Properties predicted by machine learning for possibly hypothetical materials (not calculations).

1. ZnNb15N16 (Fmm2): ML-DFT-r2SCAN bulk modulus 326 GPa
2. Sc3TlB (Pm-3m): ML-DFT (LDA) shear modulus 58 GPa
3. Sb(01-12)/1L phosphorene contact: ML-r²SCAN+rVV10 with HSE06 band edges (remark: this method failed a lab check) electron barrier 0.50 eV
4. Tm6C2O2N (R-3m): ML-DFT-r2SCAN (remark: 4f levels left out) estimated band gap 0.00 eV
5. Cu2O(111)/WS2(0001) stack: ML-r²SCAN+rVV10 (remark: this method failed a lab check) work of separation 0.62 J/m²
6. junction between In0.1875Al0.0625Ga0.75As and In0.125Al0.875As0.625P0.375, (110) orientation, at the in-plane lattice constant of GaAs: ML-HSE06+SOC (remark: this method failed a lab check) hole barrier from the first layer into the second 0.69 eV
7. junction between In0.5Al0.5As and MgS0.3125Se0.5625Te0.125, (110) orientation, at the in-plane lattice constant of InP: ML-HSE06+SOC (remark: this method failed a lab check) electron barrier from the first layer into the second 0.41 eV
8. LiGe2I5 (Imm2): ML-DFT-r2SCAN electronic permittivity by r2SCAN 7.60
9. Co4NiP (Pnma), (001) surface: ML-DFT-r2SCAN adsorption energy of Cl by r2SCAN -1.47 eV
10. Mo(110) on BaO-ended BaZrO3(001) (cubic perovskite structure): ML-r²SCAN+rVV10 with HSE06 band edges electron barrier 1.01 eV
11. YPdTcO5 (I4/mmm): ML-DFT-r2SCAN estimated band gap 0.00 eV
12. Y2Ge2O7 (Fd-3m), Mg_Y center: ML-DD-RSH-CAM (remark: further charges may be stable) transition level above valence band (0/-1) 1.89 eV